Estimates, from a fitted model

Columns: ML-estimated effective mass [m₀]; ML-estimated heat conductivity [W/(m K)]
AlO (aluminium(II) oxide), 1.15 23
Cd1.15Yb1.7Sn0.15O3.6Te0.4, 10.1 2.6
Lu4ZnFe2S9, 3.89 2.1
Gd2TeO5, 2.12 1.7
monoclinic SbBr (C2/m), 0.265 1.2
NbAgSe1.84Te0.16O7, 1.80 1.3
Zn1.45In1.1Sn0.432Pt0.018O4, 0.220 5.8
BeGeAs2, 0.352 37
SmTeBr, 0.83 1.2
cubic In1.96Cd0.04O3 (Ia-3), 0.217 10
HgCr0.8In1.2Se4, 0.159 0.72
MnSb4S7, 0.406 1.2
AgAl5S8 (Fd-3m), 0.51 2.6
Cd3N2 (cadmium nitride), 0.0484 6.5
Bi1.68Sb0.32Te3, 0.116 1.2
In4Zn2As2Se11, 0.225 0.9
Ag2In2LaBr6, 0.79 0.27
In0.5Cr0.5SbSe3, 0.79 0.71
FeK3S3, 9.2 1.5
RbNd0.2La0.8Se2, 0.66 1.5
CuF (copper monofluoride), 0.68 2.3
NbAgO5Si, 1.42 1.5
cubic Hf0.0135Cd1.45In1.1Sn0.4365O4 (Fd-3m), 0.206 4.0